compound, space group, method, largest longitudinal g [mV m/N]
C12H22MgO14, "C2, monoclinic", ML-r2SCAN+rVV10 and r2SCAN, 145
MgInAsS, "R3m, rhombohedral", ML-r2SCAN+rVV10 and r2SCAN, 38